# Properties predicted by machine learning for known or invented materials (not simulated directly)

ML-r2SCAN run on NbV4InMo4W6 in Cm, monoclinic finished: resistivity × MFP, worst axis = 18.9 ×10⁻¹⁶ Ω m²
ML-r2SCAN+rVV10 run on Tl4SnS3 in I4/mcm, tetragonal finished: hole effective mass along the c axis = 0.41 mₑ
ML-r2SCAN + spin-orbit coupling run on Si8H8Cl4P4Zn in Cmcm finished: magnitude of the valence-band spin splitting = 0.00 meV
ML-r2SCAN run on Mg9Au6H2 in R-3 finished: DOS at EF = 0.265 per eV per atom
ML-r2SCAN+rVV10 with HSE06 band edges run on Cu2CdGeTeSe3 in Cm, monoclinic, nitrogen-for-selenium substitution, defect formation energy minimized over growth conditions (remark: further charges may be stable) finished: E_f(q = 0, EF = E_VBM) = 2.91 eV
ML-r2SCAN run on KNaTiF6 in P21/c finished: pressure derivative of the band gap = 16 meV/GPa
ML-r2SCAN run on Y2Au4Sn3Sb in P-4m2 finished: intensity reflection coefficient at 450 nm = 58.2 %
ML-r2SCAN + spin-orbit coupling run on SrLa7Mg5Nb3O24 in P1, triclinic finished: spin splitting ΔCB = 0.4 meV
ML-r2SCAN run on BaPt2Si2 in Fddd finished: optical absorption per unit volume of a small spherical particle in water between 700 and 1350 nm = 6.71 μm²/μm³
ML-r2SCAN run on Sr2LaTa9TlO17 in P4/nmm finished: αs (opaque sample) = 66.6 %
ML-r2SCAN run on BaTi2Pd2 in I4/mmm, tetragonal finished: stiffness matrix element C33 = 92 GPa
ML-r2SCAN+rVV10 run on CoAl(110) coating on V-terminated V3Si(001) (A15 structure) finished: equilibrium interface separation deq = 1.86 Å